- Mg4ZnO5 (Cmcm), Zn on Mg's site: ML-DD-RSH-CAM (remark: further charges may be stable) transition level above valence band (+1/0) 1.6 eV
- cubic Sc (Im-3m), dilute-limit Y incorporation: ML-r²SCAN heat of solution from its element 0.6 eV
- interface of β-(InxGa1−x)2O3 (x = 0.125) with β-(AlxGa1−x)2O3 (x = 0.375), coherently strained to (001)-oriented β-AlIn0.25Ga0.75O3: an ML model of a dielectric-dependent hybrid + spin-orbit coupling (remark: this method failed a lab check) electron barrier from the first layer into the second 0.8 eV
- orthorhombic SbTlF4(010) surface (Cmc21), from the bulk band edges: ML-HSE ionization energy 7.0 eV